Approximate values: calculated results with some random noise added.

Approximate HSE06 puts the metastable transition level below conduction band (-2/-3) for the vacancy-F pair (v_{Hf}–F_{O}) in HZO (Pc, No. 7, ordered alloy) (remark: F_O–v_Hf can rearrange into a lower defect) at 4.31 eV.
Here the metastable transition level below conduction band (0/-1) for the H-Ca pair (H_{i}–Ca_{Y}) in C-type yttrium oxide is given by approximate HSE06 as about -0.12 eV.
When N on O's site next to Sr on Zr's site in monoclinic ZrO2 (P21/c) (remark: N_O–Sr_Zr(0) has rearranged away from the named sites; the host may rearrange around N_O–Sr_Zr(0)) is treated with approximate HSE06, the metastable transition level below conduction band (+1/0) is 3.1 eV.
With the approximate HSE06 functional, the metastable transition level below conduction band (+1/0) for the F-C pair (F_{i}–C_{Si}) in silicon works out to about 0.44 eV.
The metastable transition level below conduction band (0/-1) obtained with approximate HSE06 for the vacancy-P pair (v_{Zn}–P_{Te}) in zinc telluride (remark: P_Te–v_Zn can rearrange into a lower defect) is about 2.29 eV.
The approximate HSE06 metastable transition level below conduction band (-3/-4) for the C-C pair (C_{O}–C_{O}) in alpha-quartz silica (P3221, No. 154) (remark: C_O–C_O(-4) may not be converged) is about 0.3 eV.
In this work, the metastable transition level below conduction band (-1/-2) for C on N's site next to interstitial O in β-Si3N4 (P63/m) at the approximate HSE06 level is about 1.1 eV.
[approximate HSE06] The metastable transition level below conduction band (+4/+3) for N on O's site next to W on Hf's site in HfZrO4 (Pc, an ordered alloy) (remark: a level of N_O–W_Hf may be missing) is 4.54 eV.
Using approximate HSE06, we find that the metastable transition level below conduction band (-2/-3) for the Cu-C pair (Cu_{i}–C_{O}) in monoclinic hafnium oxide (remark: the host may rearrange around C_O–Cu_i(-3); a level of C_O–Cu_i may be missing) is 0.2 eV.
The approximate HSE06 data give the metastable transition level below conduction band (+2/+1) for the F-N pair (F_{i}–N_{O}) in bixbyite indium oxide (Ia-3, No. 206) (remark: N_O–F_i(+1) can rearrange into a lower defect; the host may rearrange around N_O–F_i(+1); N_O–F_i(+2) may not be converged; N_O–F_i can rearrange into a lower defect) as 1.1 eV.
The approximate HSE06 metastable transition level below conduction band (+4/+3) for a N dopant on an O site in monoclinic zirconia is about 3.64 eV.
In this work, the metastable transition level below conduction band (+2/+1) for F on O's site next to a vacancy of Sr in tetragonal SrTiO3 (I4/mcm) (remark: sensitive to the host's soft mode; the perfect host can distort, which the reference lacks; the host may rearrange around F_O–v_Sr(+2); a lower state of F_O–v_Sr(+2) may be missing) at the approximate HSE06 level is 2.5 eV.
Property: metastable transition level below conduction band (0/-1); system: a F dopant on an O site in theta-alumina; approximate HSE06 value: about 1.04 eV.
With approximate HSE06, the metastable transition level below conduction band (0/-1) for the C-C pair (C_{Si}–C_{O}) in quartz (silica) (P3221, No. 154) is about 1.50 eV.
